Surrogate-model predictions

The complex formed by Te incorporated on the O sublattice and Zr incorporated on the Hf sublattice in monoclinic hafnium(IV) oxide was studied in ML-estimated HSE06 (remark: shallow levels aren't counted), where its transition level ε(0/-1) measured from the VBM equals 5.3 eV.